Neural-network predictions for real and hypothetical materials (not first-principles results)

Calculations on Zn0.1875Cd0.8125Se/In0.125Ga0.875As0.125Sb0.875 on InAs(001) with ML-HSE06 + spin-orbit coupling (remark: this method failed a lab check) yield a conduction band offset ΔE<sub>c</sub> (positive if lower in Zn<sub>0.1875</sub>Cd<sub>0.8125</sub>Se) of 0.4 eV. With ML-HSE06 + spin-orbit coupling, we obtain for ZnS<sub>1−x</sub>Te<sub>x</sub> (x = 0.125)/In<sub>x</sub>Al<sub>1−x</sub>P (x = 0.5625), strained to GaSb (001) (remark: this method failed a lab check) a conduction band offset ΔE<sub>c</sub> (positive if lower in ZnS<sub>0.875</sub>Te<sub>0.125</sub>) of 0.2 eV.